A fitted model's guesses for known or invented materials.

C6H8CoO4S2 (P2_12_12, No. 18) / ML-r2SCAN+rVV10 / predicted VBM–CBM gap: 1.77 eV
Al2BiP (I-42d, No. 122), H at an interstitial site / an ML model of the study of a defect (r2SCAN+rVV10, against HSE06's band edges) (remark: further charges may be stable) / defect formation energy E_f (EF at midgap, most favorable chemical potentials): 1.52 eV
Hf3Ga gate on hafnium silicate / ML-r²SCAN (remark: a learned potential made the glass) / unrelaxed work of separation: 2.37 J/m2
fcc In, dilute S dopant / ML-r²SCAN / solution energy referenced to the solute's elemental chemical potential: 0.21 eV